a-Sm0.9Nb0.1O1.6 on SiGe3 was studied in ML-r2SCAN with hybrid band edges (remark: a learned potential made the glass; this method failed a lab check; 4f levels left out), where its electron barrier equals 2.11 eV.

the junction between CaSnO3 and Y0.5Bi0.5Ga0.75Lu0.25O3, coherently strained to (001)-oriented LaScS3 was studied in an ML model of a dielectric-dependent hybrid with spin–orbit coupling (remark: this method failed a lab check), where its electron barrier from the first layer into the second equals 1.12 eV.

P-3m1 SnS2(0001) on I-4 Cu2ZnSnS4(100) was studied in ML-r2SCAN+rVV10 with HSE06 band edges, where its valence offset (film less substrate) equals -0.62 eV.

Within ML-r2SCAN+rVV10, Fm-3m SrS(100) deposited on Amm2 KNbO3(010) (remark: this method failed a lab check) is found to have a work of separation of 0.54 J/m².

Within ML-r2SCAN+rVV10, amorphous Ge24Sb43Te17Se16 (at.%) (remark: a learned potential made the glass) is found to have a density of 5.65 g/cm³.

C14H8N2O6U (P-1) was studied in ML-r2SCAN+rVV10, where its electron effective mass equals 23.7 m_e.

Cu71Hf16Ir4C9 glass (at.%) was studied in ML-r2SCAN (remark: a learned potential made the glass), where its formation energy equals -0.03 eV/atom.

C14H8I2 (C2/c) was studied in ML-r2SCAN+rVV10, where its predicted band gap equals 2.80 eV.

amorphous Si62Al19Ta19 oxynitride with 16% N was studied in an ML model of a learned potential, where its density equals 3.50 g/cm³.

the cesium platinum gallium sulfide Cs6PtGa4S10 (Immm) was studied in ML-HSE06, where its predicted band gap equals 3.20 eV.

Sc6P3SeS2 (C2/m) was studied in ML-r2SCAN, where its formation energy equals -1.93 eV/atom.

Within ML-r2SCAN with HSE06's shift, amorphous Al2O3–Ta2O5–SrO (64.6 mol% Al2O3, 12.4 mol% Ta2O5, 23 mol% SrO) (remark: a learned potential made the glass; this method failed a lab check) is found to have a predicted Tauc gap of 5.33 eV.

Within ML-HSE06, PtAs2O6 (Pmna) is found to have a predicted band gap of 3.53 eV.

In2AuGe (F-43m) was studied in ML-r2SCAN, where its predicted band gap equals 0.00 eV.

Within ML-r2SCAN+rVV10, the gallium aluminum tin nitride GaAlSn3N4 (R3) is found to have a predicted band gap of 0.58 eV.

Within ML-r2SCAN+rVV10, intermetallic La2Cu2Al (P42/mmc) is found to have a bulk modulus of 64 GPa.

The (0 0 1) facet of scandium indium gallium oxide Sc4InGaO (Cmcm) was studied in ML-r2SCAN, where its surface energy equals 1.25 J/m2.

Within ML-r2SCAN+U, Bi2CoSbO8 (Cmmm) is found to have a shear modulus of 71 GPa.

perovskite TaCeN3 (Pnma) was studied in ML-r2SCAN, where its bulk modulus equals 231 GPa.

WNb5Li6OI35 (P1) was studied in ML-G0W0 with spin-orbit coupling, where its predicted band gap equals 1.41 eV.

the hafnium zirconium nitride HfZr4N6 (Cmcm) was studied in ML-r2SCAN, where its plasma energy in r2SCAN equals 3.27 eV.

Ta10BaSi12As4 (P4/mmm) was studied in ML-r2SCAN+rVV10, where its predicted band gap equals 0.00 eV.

Within ML-r2SCAN, the Ba_Co–Co_Ba double antisite in barium cobalt germanide BaCoGe (Cmme) (charge: 0) is found to have an energy to exchange two nearby atoms of 4.01 eV.

Within ML-r2SCAN, ClBi7Ti6O24 (I4/mmm) is found to have a hole mass of 2.70 m_e.

Within ML-r2SCAN+U and HSE06, Ca2CoAs2O8 (P-1) is found to have an electronic permittivity of 3.02.

amorphous Ta95Zr3Cu2 oxynitride with 19% N was studied in ML-r2SCAN+rVV10 (remark: a learned potential made the glass), where its density equals 8.07 g/cm³.

Within ML-HSE06 with spin–orbit coupling, the junction between InxGa1−xP (x = 0.25) and GaAs1−xPx (x = 0.9375), coherently strained to (001)-oriented AlP0.875Sb0.125 (remark: this method failed a lab check) is found to have a hole barrier from the first layer into the second of -0.10 eV.

Within ML-r2SCAN+rVV10 with HSE06 band edges, CuAu(101) on BaO-ended BaTiO3(001) (cubic perovskite structure) is found to have an electron barrier of 2.41 eV.

Within ML-r2SCAN, NiAl8CaRaBaO16 (P3m1) is found to have a predicted band gap of 2.70 eV.

Within ML-r2SCAN+rVV10, the potassium indium chloride KInCl4 (Pbcn) is found to have a shear modulus of 7.2 GPa.

a Pnma PtSi(100) contact to I-42m NiSi3P4(100) was studied in ML-r2SCAN+rVV10 with HSE06 band edges (remark: this method failed a lab check), where its electron barrier equals 0.65 eV.

amorphous As54Y42Al4 oxynitride with 23% N was studied in an ML model of a learned potential, where its density equals 4.68 g/cm³.